{"compound": "In3Lu3MoO10", "space_group": "R3", "method": "ML-PBEsol+U", "k²_max (thickness-shear mode) [%]": 1.8}
{"compound": "O6SbSnY", "space_group": "P312", "method": "ML-r²SCAN", "k²_max (thickness-shear mode) [%]": 0.1}
{"compound": "Ba3MgS4", "space_group": "P-43m", "method": "ML-r²SCAN", "k²_max (thickness-shear mode) [%]": 6.9}
{"compound": "KO6P3Zn", "space_group": "Amm2", "method": "ML-r²SCAN", "k²_max (thickness-shear mode) [%]": 6.1}
{"compound": "Ga2GeMgN4", "space_group": "I-42m", "method": "ML-r²SCAN", "k²_max (thickness-shear mode) [%]": 2.1}
{"compound": "Ba2Ge2O7Zn", "space_group": "P-421m", "method": "ML-r²SCAN", "k²_max (thickness-shear mode) [%]": 0.4}
{"compound": "Sr2GdCu2AlO7", "space_group": "Ima2", "method": "ML-r2SCAN and HSE06", "k²_max (thickness-shear mode) [%]": 1.6}
{"compound": "MgCd3Se4", "space_group": "I-42m", "method": "ML-r²SCAN", "k²_max (thickness-shear mode) [%]": 2.8}
{"compound": "BaTiTeO6", "space_group": "Iba2", "method": "ML-r2SCAN+U and HSE06", "k²_max (thickness-shear mode) [%]": 1.1}
{"compound": "MgNi3O12Zr4", "space_group": "R32", "method": "ML-r2SCAN+U and HSE06", "k²_max (thickness-shear mode) [%]": 0.2}
{"compound": "AsBaRb", "space_group": "F-43m", "method": "ML-r2SCAN+rVV10 and r2SCAN", "k²_max (thickness-shear mode) [%]": 0.6}
{"compound": "In4S3Se3", "space_group": "Imm2", "method": "ML-r2SCAN+rVV10 and r2SCAN", "k²_max (thickness-shear mode) [%]": 6.1}
{"compound": "AlF6LiZn", "space_group": "P321", "method": "ML-r²SCAN", "k²_max (thickness-shear mode) [%]": 0.2}
{"compound": "mercury tetraborate", "space_group": "Pmn21", "method": "ML-r²SCAN", "k²_max (thickness-shear mode) [%]": 7.0}
{"compound": "MgO2Ra", "space_group": "P3121", "method": "ML-r²SCAN", "k²_max (thickness-shear mode) [%]": 7.6}
{"compound": "strontium dialuminate", "space_group": "Pmc21", "method": "ML-r²SCAN", "k²_max (thickness-shear mode) [%]": 10.3}
{"compound": "AsGe3Na3Se3Te4", "space_group": "P213", "method": "ML-r²SCAN", "k²_max (thickness-shear mode) [%]": 2.3}
{"compound": "O24TiZr11", "space_group": "P1", "method": "ML-r2SCAN+U and HSE06", "k²_max (thickness-shear mode) [%]": 12.4}
{"compound": "antimony(III) oxide", "space_group": "P21", "method": "ML-r2SCAN+rVV10 and r2SCAN", "k²_max (thickness-shear mode) [%]": 3.1}
{"compound": "CaAl4O7", "space_group": "Pmn21", "method": "ML-r²SCAN", "k²_max (thickness-shear mode) [%]": 16.7}
{"compound": "Al2MgMnO6", "space_group": "R3", "method": "ML-r2SCAN+U and HSE06", "k²_max (thickness-shear mode) [%]": 1.0}
{"compound": "AgK2S3Sb", "space_group": "P213", "method": "ML-r2SCAN+rVV10 and r2SCAN", "k²_max (thickness-shear mode) [%]": 0.7}
{"compound": "C2F2IrO4", "space_group": "P212121", "method": "ML-r2SCAN+rVV10 and r2SCAN", "k²_max (thickness-shear mode) [%]": 0.5}
{"compound": "AsMg2P3Sn2", "space_group": "C2", "method": "ML-r²SCAN", "k²_max (thickness-shear mode) [%]": 0.5}